ML estimates for known or invented materials.

Within ML-r2SCAN, a Hf9 N3 Te1 Ti3(20$\bar{2}$1) slab (P3m1) is found to have an adsorption energy of OH by r2SCAN of -2.84 eV. an Ag1 Au1 Cu6 P16(0 1 0) slab (P2$_1$) was studied in an ML model of the study of adsorption in HSE06 (starting from r2SCAN+rVV10's structures), where its adsorption energy of H by HSE06 equals -0.30 eV. Within an ML model of the study of adsorption in HSE06+D4 (starting from r2SCAN's structures), the (0001) surface of Y12PtAu6 (R-3) is found to have an adsorption energy of H by HSE06+D4 of -1.17 eV. an Au1 Rh2(1 1 1) slab (Fd$\bar{3}$m) was studied in ML-RPBE, where its adsorption energy of CO by RPBE equals -1.59 eV.